Formula; Method; Interface energy per unit area [J/m2]
AlGaN2(10-10)–gadolinium monosilicide interface; ML-r2SCAN; 0.83
beryllium telluride (001)–HfNi2Ga interface; ML-r2SCAN; 0.60
cadmium telluride (001)–V3B2 interface; ML-r2SCAN; 1.75
WB2 on BeTe(110); ML-r2SCAN; 1.98
ErH2 on O-terminated diamond(110); ML-r2SCAN; -3.63
YGa6 on AlGaN2(10-10); ML-r2SCAN; 0.93
Ga2AsP(110)–scandium monosilicide interface; ML-r2SCAN; -0.21
Fe3Si on ZnTe(001); ML-r2SCAN; 2.18
Mo2B on In2AsP(110); ML-r2SCAN; 1.47
indium phosphide (001)–BaGe6 interface; ML-r2SCAN; -0.32
silicon(001)–magnesium diboride interface, with segregated Ca; ML-r2SCAN; 0.74
α-Ga2O3(0001)–zirconium monosilicide interface; ML-r2SCAN; -2.80